Provenance: each value below was estimated by a machine-learned model emulating the named method, and none was calculated or measured. Some random noise has been added.

Estimated segregation energy (best interface site versus semiconductor bulk, negative values favour pile-up) for an interstitial B atom at an interface site in the amorphous Mg0.8Al0.2O1.1/Si(001) stack (remark: an idealized interface; a learned potential made the glass) (ML-estimated r2SCAN): -1.5 eV.
ML-estimated r2SCAN | the Mg (hcp)/SiGe(001) heterointerface hosting Hf at an interstitial site (remark: an idealized interface) | interfacial segregation energy (energy at the preferred interface site, taking the semiconductor interior as zero) | -2.72 eV
For reference, the ML-estimated r2SCAN interfacial segregation energy for one Sb atom in place of a host Si atom at the interface that Si(110) forms with Mo (bcc) (remark: an idealized interface) is about -0.9 eV.
The segregation energy (best interface site versus semiconductor bulk, negative values favour pile-up) for the NbO/Si(111) heterointerface hosting the Be-on-Si substitution (remark: an idealized interface), according to ML-estimated r2SCAN, is -2.8 eV.
Checked the ML-estimated r2SCAN segregation energy (dopant energy at the best interface site minus that inside the semiconductor) for an extra Ti atom between lattice sites located at the Si(111)/Nb3In boundary (remark: an idealized interface) and got -2.5 eV.
The ML-estimated r2SCAN result for the solute segregation energy (energy with the dopant at its preferred interface site less that with it in the semiconductor) of the Mo_i defect at the interface between Be and Ge(110) (remark: an idealized interface) is -2.9 eV.
Within the ML-estimated r2SCAN approximation, the dopant segregation energy for Ga on the Si sublattice where Ru2Si meets SiGe(110) (remark: an idealized interface) takes the value -0.49 eV.
The segregation energy per dopant atom obtained with ML-estimated r2SCAN for interstitial Fe located at the Ge(001)/Ca5Ge3 boundary (remark: an idealized interface) is about -1.5 eV.
When one vanadium atom in an interstitial position at the interface between HfH2 (relaxed from COD 2310961) and Si(111) (remark: an idealized interface) is treated with ML-estimated r2SCAN, the interfacial dopant segregation energy is about -2.86 eV.
With ML-estimated r2SCAN, the interfacial segregation energy (energy at the preferred interface site, taking the semiconductor interior as zero) for B at an interstitial site at the CaSi (CrB type)/Si(110) interface (remark: an idealized interface) is -1.6 eV.
ML-estimated r2SCAN | Al occupying one Ge site where Pt3Sn (relaxed from COD 1523555) meets Ge(001) (remark: an idealized interface) | solute segregation energy (energy with the dopant at its preferred interface site less that with it in the semiconductor) | about -1.17 eV
We consider the Fe_i defect placed at the TiSi2-on-Ge(111) interface (remark: an idealized interface), for which the ML-estimated r2SCAN segregation energy is -3.0 eV.
In the ML-estimated r2SCAN description of an interface between amorphous Al0.9Mg0.1O1.45 and SiGe(001) containing interstitial Zr (remark: an idealized interface; a learned potential made the glass), the bulk-to-interface transfer energy (dopant energy at the best interface site minus that in the semiconductor) is about -3.2 eV.
With exchange and correlation described by ML-estimated r2SCAN, the bulk-to-interface segregation energy for an interstitial Ag atom placed at the amorphous Al2Hf2O7-on-Si(001) interface (remark: an idealized interface; a learned potential made the glass) is -1.2 eV.
With exchange and correlation described by ML-estimated r2SCAN, the interface segregation energy for the YGa6/Si(111) interface with Se on a host lattice site (remark: an idealized interface) is -1.9 eV.
Entry for As at a site normally held by Si located at the Si(001)/Mo boundary (remark: an idealized interface): ML-estimated r2SCAN solute segregation energy (energy with the dopant at its preferred interface site less that with it in the semiconductor) = -0.5 eV.
At the ML-estimated r2SCAN level, the segregation energy per dopant atom for Bi on a host lattice site at the interface that Si(111) forms with HfNi2Si2 (relaxed from COD 1539240) (remark: an idealized interface) is -2.1 eV.
